## O4 Pt1 Sn1 in No. 87, temperature: 300
ML-r2SCAN meta-GGA results
mean lattice thermal conductivity with one isotope of each element at 300 K by the Boltzmann equation in r2SCAN: 27.7 W/(m K)

## Mg4 Rb9 Sr2 Te18 U3 in No. 1, T = 300 K
ML-r2SCAN+rVV10 results
isotopically pure lattice thermal conductivity: 0.50 W/(m K)

## Ag1 Sc1 Te2 in No. 122, temperature: 300
ML-r2SCAN meta-GGA results
mean lattice thermal conductivity with one isotope of each element at 300 K by the Boltzmann equation in r2SCAN: 0.70 W/(m K)

## Ba3 Ir1 O6 Sr1 in No. 15, T = 300 K
ML-r2SCAN meta-GGA results
isotopically pure lattice thermal conductivity: 3.21 W/(m K)